Surrogate-model predictions

We ran ML-estimated HSE06 hybrid DFT on Hf_Ge–Mn_i in diamond-cubic germanium and found that its binding energy of the complex for Hf_Ge× + Mn_i• → (Hf_Ge-Mn_i)• (energy cost of separating the pair) is 0.45 eV. We ran surrogate HSE06 hybrid DFT on Nb_i diffusion in α-quartz germanium dioxide (+2 charge state) and found that its migration barrier is 0.88 eV. We ran estimated HSE06 hybrid DFT on Cl on C's site next to O on C's site in 4H-SiC in P63mc (remark: shallow levels aren't counted) and found that its E(0/−) - E_VBM is 2.83 eV. We ran estimated HSE06 hybrid DFT on Ca_Si–Mg_Si in α-quartz silica and found that its binding energy of the complex for Ca_Si′ + Mg_Si′ → (Ca_Si-Mg_Si)′′ (energy cost of separating the pair) is 1.51 eV. When Be_Ga–Te_O in monoclinic gallium oxide is calculated with ML-predicted HSE06 hybrid DFT, the binding energy of the complex for Be_Ga′ + Te_O•• → (Be_Ga-Te_O)• (energy cost of separating the pair) is 2 eV. When Zn_Mg–Co_i in rock-salt magnesium oxide is calculated with estimated HSE06 hybrid DFT, the binding energy of the complex for neutral defects (energy cost of separating the pair) is 0.51 eV. We ran ML-HSE06 hybrid DFT on B_Ca–K_i in fluorite calcium fluoride and found that its binding energy of the complex for B_Ca′′ + K_i• → (B_Ca-K_i)′ (energy cost of separating the pair) is 1.98 eV. When As_O–V_La in hexagonal lanthanum oxide is calculated with ML-HSE06 hybrid DFT, the binding energy of the complex for As_O• + V_La′′′ → (As_O-V_La)′′ (energy cost of separating the pair) is 1.97 eV. When Ca_Si–Sb_Zr in zircon (ZrSiO4) is calculated with ML-estimated HSE06 hybrid DFT (remark: shallow levels aren't counted), the E(2+/+) - E_VBM is 0.54 eV. We ran ML-estimated HSE06 hybrid DFT on W_Zr–H_i in monoclinic zirconia and found that its binding energy of the complex for W_Zr• + H_i′ → (W_Zr-H_i)× (energy cost of separating the pair) is 1.1 eV. When Ca_Al–Be_i in α-alumina in R-3c, no. 167 is calculated with ML-estimated HSE06 hybrid DFT, the binding energy of the complex for Ca_Al′ + Be_i× → (Ca_Al-Be_i)′ (energy cost of separating the pair) is 0.33 eV. We ran ML-HSE06 hybrid DFT on Mg_Al–Sc_Al in wurtzite aluminum nitride and found that its binding energy of the complex for n-type limit, EF = Ec (energy cost of separating the pair) is 0 eV.